These calculated values have been blurred a little, so none is exact

{"formula": "monoclinic HfO2", "sg": "P21/c", "case": "Sn replacing a Hf atom paired with an O interstitial", "xc": "approximate HSE06", "transition level above valence band (+1/0) [eV]": 1.02}